Properties predicted by machine learning for materials that may not exist (not first-principles results):

| Formula | Method | Remark | Result |
|---|---|---|---|
| melt-quenched amorphous Si0.45Al0.33Y0.22O1.725 | ML-DFT (r2SCAN) | a learned potential made the glass | εs 8.0 |
| BeO (11−20) (wurtzite type) with a Pt3Sn (111) overlayer | ML-r2SCAN+rVV10 with HSE06 band edges | - | n-type SBH 5.54 eV |